Estimated by a model fitted to DFT

| formula | theory | remark | ideal work of separation [J/m^2] |
|---|---|---|---|
| R-3m RbSmSe2(10-14) on R-3c TeO3(0001) | estimated r²SCAN+rVV10 | - | 1.97 |
| hexagonal Ru (10-10) on monoclinic MgV2O6 (001) | estimated r²SCAN+rVV10 | this method failed a lab check: work of separation | 1.5 |
| cubic VIr3 (111) on orthorhombic BaSiO3 (001) | estimated r²SCAN+rVV10 | this method failed a lab check: work of separation | 1.15 |
| F-43m NdPdBi(100) on P213 RuSi(100) | estimated r²SCAN+rVV10 | - | 2.65 |